# Values estimated by a neural network for real and hypothetical materials (not simulated directly)

Within ML-r²SCAN, ZnAuF5 [P-1] is found to have a high-frequency relative permittivity of 2.8.

Within ML-HSE, Mg2Ge2SbP3 [C2] is found to have a high-frequency relative permittivity of 9.